Machine-learning estimates, not calculations

We ran ML-r2SCAN+rVV10 on cubic KCl(100) covered by tetragonal Sr2Nb5O9(001) (remark: this method failed a lab check: work of separation) and found that its work of separation W_sep is 0.48 J/m^2.
We ran ML-r2SCAN+rVV10 on cubic GaP(110) covered by trigonal SnS2(0001) and found that its work of separation W_sep is 0.21 J/m^2.